Machine-learning estimates, not calculations

[estimated r²SCAN+rVV10] Sr (001) in contact with KTaO3 (110) (cubic perovskite structure) (remark: this method failed a lab check: a work of adhesion's change between two substrates): W_sep = 1.15 J m⁻²